Calculated results with some random noise added

Q: What does approximate HSE06 give for Mg on Hf's site next to Zr on Hf's site in HfO2 [Pca21] (remark: the host may rearrange around Mg_Hf(0))?
A: The binding energy of the complex (neutral pair from neutral constituents, positive means attraction) is 0.44 eV.

Q: What does approximate HSE06 give for Ca on Al's site next to Si on Al's site in α-Al2O3 [R-3c]?
A: The binding energy of the complex (Ca_Al¹⁻ + Si_Al¹⁺ -> (Ca_Al–Si_Al)⁰, positive means attraction) is 0.67 eV.

Q: What does approximate HSE06 give for a defect pair of tellurium on a lattice site and carbon on a lattice site in Si?
A: The binding energy of the complex (neutral pair from neutral constituents, positive means attraction) is 1.03 eV.